According to ML-r²SCAN, ScGaPtMg (#111) has an interband ε2 (0.5 eV) of 31.6.

At the ML-LAK level, RbCuO3 (R-3) shows an estimated least direct gap of 2.38 eV.

According to ML-r2SCAN+rVV10 shifted to the HSE06 gap, UOBr4 (I4/m) has an efficiency of an ideal solar cell 0.5 μm thick by direct absorption of 15.1 %.

According to ML-r²SCAN, LaBaSc2 (#65) has a density of 4.14 g/cm³.